ML-r2SCAN gives a neutral Ca vacancy defect in CaRhIn (space group P-62m, no. 189) (Ca-rich) a formation enthalpy of 2.9 eV.
ML-r2SCAN gives a (211)-oriented surface of MnNiCu2 (space group I-4m2, no. 119) a workfunction of 4.4 eV.
ML-r2SCAN+rVV10 gives P6_3/mmc NbSe2(0001)/P4/nmm TaMoN(001) (remark: this method failed a lab check) an ideal work of separation (W_sep) of 1.5 J/m².
ML-r2SCAN predicts that a neutral Hf vacancy defect in Cu2HfS3 (space group P31c, no. 159) (Hf-rich) has a formation enthalpy of 6.0 eV.
ML-r2SCAN+rVV10 gives Sr3Cd4Pb9Se16 (space group R-3m, no. 166) a G of 27 GPa.
ML-r2SCAN gives Hf4SnC2Sb (space group P-6m2) a G of 80 GPa.
ML-r2SCAN predicts that MoSnPd (space group I4mm) has a bare plasma frequency ω_pl of 4.1 eV.
ML-r2SCAN+rVV10 gives Rb3GaTe3 (space group P2_1/c, no. 14) an average electron effective mass of 1.2 m0.
ML-HSE06 gives BaCaCu2O6 (space group Immm, no. 71) a formation energy from the elements of -1.3 eV atom⁻¹.
ML-r2SCAN+rVV10 predicts that P4/nmm LaOBr(001)/P6_3/mmc Ru(10-10) (remark: this method failed a lab check) has an ideal work of separation (W_sep) of 0.9 J/m².
ML-r2SCAN+rVV10 with HSE06 band edges gives F on the O site in K4Ru2OCl10 (tetrapotassium decachloro-μ-oxodiruthenate) (space group I4/mmm, no. 139) (remark: further charges may be stable) a trap level E_t − E_v (+/0) of 1.2 eV.
ML-r2SCAN+rVV10 predicts that amorphous Si74B13Al11Zr2 oxynitride with 58% N (remark: a learned potential made the glass) has a formation energy relative to the pure elements of -1.8 eV atom⁻¹.
ML-r2SCAN predicts that AgCdCoS4 (space group Imma, no. 74) has a G of 23 GPa.
ML-r2SCAN+rVV10 gives CdGe8Se2 (space group P-3m1, no. 164) a bare plasma frequency ω_pl of 0.9 eV.
ML-r2SCAN+rVV10 predicts that a (110)-oriented surface of ordered SnTe0.2S0.8 (space group Cmc2_1, no. 36) (from the bulk band edges) has an ionization potential of 4.9 eV.
an ML model of a learned potential gives amorphous Ge48Mg38Al14 oxide a mass density of 3.4 g/cc.
an ML model of a dielectric-dependent hybrid + SOC predicts that the β-Al1.25In0.25Ga0.5O3/β-Al1.25In0.5Ga0.25O3 heterojunction on β-Al0.5In0.25Ga1.25O3(010) (remark: this method failed a lab check) has a barrier height for holes going from β-Al1.25In0.25Ga0.5O3 to β-Al1.25In0.5Ga0.25O3 of 0.0 eV.
ML-r2SCAN+rVV10 predicts that a (0001)-oriented surface of B2S3 (boron trisulfide) (space group P-62c, no. 190) has an ionization potential of 6.3 eV.
ML-r2SCAN predicts that a neutral Zr vacancy defect in Zr3SiC2 (space group P6_3/mmc, no. 194) (Zr-rich) has a formation enthalpy of 5.3 eV.
ML-r2SCAN gives Hf3NbZn12Ru2 (space group Immm, no. 71) a bare plasma frequency ω_pl of 2.8 eV.
ML-r2SCAN gives ScMgRu2 (space group R-3m, no. 166) a bare plasma frequency ω_pl of 4.1 eV.
ML-r2SCAN+rVV10 gives single-layer α-In2Se3 (octahedral In down) in contact with Rh(100) a work of separation without relaxation of 3.6 J/m².
ML-RPBE predicts that the (401) surface of Ba2Cu3 (space group Cmce) has a H adsorption energy (RPBE) of -0.4 eV.
ML-r2SCAN gives amorphous Ta54Ge29Mg17 oxynitride with 12% N (remark: a learned potential made the glass) an energy of formation (E_form) of -2.5 eV atom⁻¹.
ML-r2SCAN gives a neutral O vacancy defect in AgAlO2 (silver aluminium oxide) (space group R-3m, no. 166) (O-rich) a formation enthalpy of 5.0 eV.
ML-HSE06 predicts that ZrTe3Mo3Se3I2 (space group P63/mmc) has an estimated energy gap of 1.1 eV.
ML-r2SCAN predicts that W75Cu25 glass (remark: a learned potential made the glass; the modulus is about 15% above a fully relaxed glass's) has a Young's modulus of elasticity of 194 GPa.
ML-r2SCAN predicts that KZnPO4 (potassium zinc orthophosphate) (space group P2_1, no. 4) has a bulk elastic modulus of 44 GPa.
ML-r2SCAN+rVV10 with HSE06 band edges predicts that P6_3/mmc WSe2(0001) with a R-3m NaTlO2(10-14) overlayer has a barrier height for holes going from NaTlO2 to WSe2 of -0.9 eV.
ML-r2SCAN with HSE06 band edges gives a CrP2 contact to β-Ga2O3(100) (remark: this method failed a lab check) an n-type Schottky barrier height of 1.1 eV.
ML-r2SCAN gives ZrTa2Se6 (space group P-31m, no. 162) a bare plasma frequency ω_pl of 3.4 eV.
ML-r2SCAN gives an AuPb2 contact to diamond(001) an interfacial energy γ of 4.7 J/m².